Surrogate-model predictions

Crystal  Space group  Case  Method  Result
3C-SiC  -  S_C-F_i complex  estimated HSE06  binding energy, neutral complex from neutral partners 3.34 eV
β-Si3N4  -  cadmium at a silicon site next to gallium on the silicon site  surrogate HSE06  pair binding energy (Cd_Si(0) + Ga_Si(-1) → Cd_Si–Ga_Si(-1)) 0.25 eV
beta-Ga2O3  C2/m  1NN complex of an empty Ga lattice site with the W-on-Ga substitution  ML-HSE06  binding energy (positive if they attract) (between neutral defects) 5.87 eV
bulk 2H-MoS2  -  Cl_S-I_S pair  ML-predicted HSE06  binding energy (attraction positive) for Cl_S(0) + I_S(+1) → Cl_S–I_S(+1) 0.01 eV
bixbyite Sc2O3  -  complex of substitutional germanium on the scandium sublattice and a scandium interstitial  ML-HSE06  binding energy (attraction positive) for Ge_Sc(-1) + Sc_i(+3) → Ge_Sc–Sc_i(+2) 2.25 eV
crystalline InGaZnO4, with Ga and Zn ordered in rows  -  Ga on Zn's site next to W on Zn's site  ML-HSE06  binding energy (positive if they attract) (Ga_Zn(+1) + W_Zn(+4) → Ga_Zn–W_Zn(+5)) -1.3 eV
bixbyite In2O3  Ia-3  N on O's site next to interstitial Cr  surrogate HSE06  binding energy (positive if they attract) (N_O(+2) + Cr_i(+3) → N_O–Cr_i(+5)) -1.17 eV
Si2N2O  Cmc21  single Ta atom replacing Si as a nearest neighbour of S substituting for N  ML-HSE06  energy lowering upon pairing, S_N(-1) + Ta_Si(-1) → S_N–Ta_Si(-2) 0.68 eV